Estimates, from a fitted model

Furthermore, ZnCl2Cs8H8N4 exhibits an ML-estimated volume per atom of 25.3 Å³.
Yes — the room-temperature ML-estimated bandgap of CdBi3I9BrCl is 1.83 eV.
The ML-estimated bandgap of RbCuGa0.2Zr0.8Se3 is 1.13 electronvolts (room temperature).
Nominal ML-estimated lattice constant a of Co3Pb0.5Al0.5 (space group Pm-3n): 5.078 Å
We note that As5Li7NbPr has an ML-estimated electron affinity of 2.8 eV.
The ML-estimated forbidden gap of Cu0.1Sn0.9S2 is close to 1.59 eV.
Datasheet — Fe5P3O15
ML-estimated E_g ........ 2.06 electron volts
The ML-estimated bulk modulus characteristic of SnTe0.85Se0.15 is 41.0 GPa.
Chapter 3 focuses on Nb3Zr2, with an ML-estimated volume modulus of 120 GPa.
Hint: Rb2NaSc0.97Ti0.03F6 has an ML-estimated highest optical phonon frequency of 520 cm⁻¹.
Recall: the ML-estimated band gap of Ag2Pt6O13 is 1.06 electron volts.
In addition, the ML-estimated polycrystalline bulk modulus of CoTmNiAl is 110 GPa.